Learned estimates of DFT results (not simulated directly).

La-Sn-Ag compound LaSn3Ag2 in P6/mmm / ML-r2SCAN / colour CIELAB (L*) 83.7
Be3In15Cu3H3Pd2 in Cmm2 / ML-r2SCAN / colour CIELAB (L*) 88.7
Y-Ir-Ga compound Y4Ir7Ga6 in Im-3m / ML-r2SCAN / colour CIELAB (L*) 74.2
Tb3SbN in Pm-3m / ML-r2SCAN / colour CIELAB (L*) 62.9
Zr-Cr compound ZrCr13 in Fm-3c / ML-r2SCAN / colour CIELAB (L*) 79.6
BaV9Ni2Sb6N2 in Fddd / ML-r2SCAN / colour CIELAB (L*) 74.8
Sc3Ru7As4 in C2/m / ML-r2SCAN / colour CIELAB (L*) 78.5
Hf-Ti-Zn-Ru compound Hf2TiZnRu in Cmcm / ML-r2SCAN / colour CIELAB (L*) 78.8
Y2Zr4TlAs7 in I4mm / ML-r2SCAN / colour CIELAB (L*) 70.9
Ti-Nb-Ga-Au compound Ti5NbGa3Au6 in P4/mbm / ML-r2SCAN / colour CIELAB (L*) 79.0
strontium silver cadmium silicide Sr2Ag4CdSi3 in P2 / ML-r2SCAN / colour CIELAB (L*) 76.2
Ba-Pd-Au-V compound BaPdAuV2 in P4/nmm / ML-r2SCAN / colour CIELAB (L*) 75.2
PtSb2 in Pnnm / ML-r2SCAN / colour CIELAB (L*) 79.3
Co4GeSb in P4mm / ML-r2SCAN / colour CIELAB (L*) 76.7
Fe-Pd-Zn compound Fe3Pd4Zn in Pbam / ML-r2SCAN / colour CIELAB (L*) 81.8
AcTc2Ge2 in I4/mmm / ML-r2SCAN / colour CIELAB (L*) 72.9
palladium platinum selenide PdPtSe3 in P6_3/mcm / ML-r2SCAN / colour CIELAB (L*) 79.6
Ga3Ti6Ta2ZrN6 in P1 / ML-r2SCAN / colour CIELAB (L*) 78.9
SrSi8As3 in C2/m / ML-r2SCAN / colour CIELAB (L*) 67.6
zinc phosphide Zn5P2 in Ibam / ML-r2SCAN / colour CIELAB (L*) 77.2
barium silver zinc phosphide Ba3Ag2Zn2P4 in P-3m1 / ML-r2SCAN+rVV10 / colour CIELAB (L*) 69.7
Mg3ZnGe3 in C2/m / ML-r2SCAN / colour CIELAB (L*) 78.2
V-Pd-Ga compound V2Pd8Ga in C2/m / ML-r2SCAN / colour CIELAB (L*) 83.1
Ga5Sc5Sb2O8 in P3 / ML-r2SCAN / colour CIELAB (L*) 69.6